* melt-quenched amorphous (SiO$_2$)$_{0.601}$(Al$_2$O$_3$)$_{0.196}$(La$_2$O$_3$)$_{0.203}$: ML-HSE06 (remark: a learned potential made the glass) predicted E$_g$ including tail states 5.66 eV
* MgEr on a GaN(000-1) substrate: ML-r²SCAN interfacial energy -1.38 J/m²
* (010)-oriented Cd1 Cl4 K1 Na1 surface (space group Cc, No. 9): ML-r2SCAN+rVV10 surface formation energy 0.28 J/m²
* ordered Ga$_{0.875}$Al$_{0.125}$As (space group F-43m, No. 216), B$_\text{Al}$ defect, in the growth that favours it most: ML-r2SCAN with HSE06 band edges (remark: further charges may be stable) defect formation enthalpy with the Fermi energy at midgap 1.45 eV
* C$_6$H$_9$N$_2$O$_5$P (space group Cc, No. 9), at 300 K: ML-r²SCAN lattice thermal conductivity κ$_{pure}$ of isotopically pure material 1.32 W/mK
* TiFe on InGaP2(001): ML-r2SCAN with HSE06 band edges (remark: this method failed a lab check) n-type SBH 0.69 eV
* Hf1 N3 V1 (space group P2$_1$/c, No. 14): ML-r²SCAN compression modulus 206 GPa
* (110)-oriented Co1 Pt1 Sn4 surface (space group P4/mmm, No. 123): ML-r²SCAN electron work function 4.46 eV
* (001)-oriented As2 Ba1 Co1 Fe1 surface (space group I-4m2, No. 119): ML-r²SCAN surface formation energy 0.70 J/m²
* Ge/Si0.8125Ge0.1875 on Si(001): ML-HSE06 + spin-orbit coupling (remark: this method failed a lab check) VBO (first layer relative to the second layer) 0.87 eV
* (012)-oriented Au1 Cu3 Mg4 surface (space group Pmmm, No. 47): ML-r²SCAN electron work function 3.92 eV
* (501)-oriented ordered CdSe$_{0.8}$S$_{0.2}$ surface (space group Imm2, No. 44): ML-r2SCAN+rVV10 VBM depth below vacuum 6.02 eV
* Ge1 O12 Rb2 Te3 (space group Pnma, No. 62): ML-B3LYP predicted energy gap 2.96 eV
* melt-quenched amorphous (Ga$_2$O$_3$)$_{0.443}$(In$_2$O$_3$)$_{0.197}$(SiO$_2$)$_{0.361}$: ML-r2SCAN+rVV10 (remark: a learned potential made the glass) Young modulus 98 GPa
* Bi3 O6 Sm1 (space group R-3, No. 148), F$_\text{O}$ defect: ML-r2SCAN with HSE06 band edges (remark: further charges may be stable; 4f levels left out) donor level (+/0) above E$_v$ 2.83 eV
* Ge1 Sb1 Se4 (space group Pm, No. 6): ML-HSE06 predicted energy gap 0.00 eV
* amorphous La41Hf32Al27 oxide: ML-r2SCAN+rVV10 (remark: a learned potential made the glass) E$_{form}$ -3.64 eV per atom
* Y$_2$O$_3$ (yttrium oxide) (space group P-3m1, No. 164), N$_\text{O}$ defect: ML-r2SCAN with HSE06 band edges (remark: further charges may be stable) acceptor level (0/−) above E$_v$ 2.08 eV
* Ca2 In1 Sc1 Se5 (space group Cmc2$_1$, No. 36): ML-r2SCAN+rVV10 electron band mass 0.58 mₑ
* C2 Ta1 Y1 (space group Pnma, No. 62), neutral Vac$_\text{Ta}$ defect, Ta-rich: ML-r²SCAN formation energy E$_f$ 6.30 eV
* La3 P1 Sb2 (space group Fddd, No. 70): ML-r2SCAN+rVV10 enthalpy of formation -1.60 eV per atom
* (103)-oriented La3 Pb1 Zn2 surface (space group Immm, No. 71): an ML model of the study of adsorption in HSE06 (starting from r2SCAN's structures) H adsorption energy (HSE06) -0.78 eV
* Rb2Ge2Se3 (space group C2/m), (001) surface: ML-r2SCAN+rVV10 VBM depth below vacuum 3.67 eV
* As1 Cu2 Li1 Se4 (space group I-42m, No. 121): ML-r²SCAN electronic contribution to the dielectric constant 12.8
* TeBr4 (space group Ama2): ML-r2SCAN+rVV10 hole effective mass m$_p$* 1.73 mₑ
* Ta2Pd3Se8 (space group Pbam), Hf on Ta's site: ML-r2SCAN with HSE06 band edges (remark: further charges may be stable) acceptor level (0/−) above E$_v$ 0.19 eV
* C$_{16}$H$_8$Br$_6$ISe$_{12}$ (space group P-1, No. 2): ML-r2SCAN+rVV10 predicted energy gap 0.00 eV
* Cl1 F1 Se1 Sr1 (space group P4/nmm, No. 129), Se$_\text{F}$ defect: ML-r2SCAN with HSE06 band edges (remark: further charges may be stable) acceptor level (0/−) above E$_v$ 1.01 eV
* Hf2 Sc13 (space group P-1, No. 2): ML-PBEsol + spin-orbit coupling intrinsic resistivity at 300 K 173 μΩ-cm
* KRbAlVPd2S8 (space group P-3m1): ML-r2SCAN+rVV10 and HSE06 ε(0) 10.4
* Sr4 Ti3 (space group R-3m, No. 166): ML-r²SCAN enthalpy of formation 0.20 eV per atom
* (112)-oriented Hf2 O7 Sr3 surface (space group I4/mmm, No. 139), from the bulk band edges: ML-r²SCAN VBM depth below vacuum 4.47 eV